Q: What does ML-r²SCAN give for Fe2Ni6P in Cmmm?
A: The G-modulus is 79 GPa.

Task: estimate the ML-r²SCAN result for ZnBeGe2N4 in Pc (temperature: 300).
Answer: directionally averaged lattice thermal conductivity κl at room temperature for a monoisotopic composition (Peierls–Boltzmann equation, r2SCAN) 53 W m⁻¹ K⁻¹